Estimates from a network trained on simulations for materials that may not exist (not calculations).

compound; space group; method; elastic shear modulus [GPa]
Ti7Mn11S24; #1; ML-r2SCAN; 32.2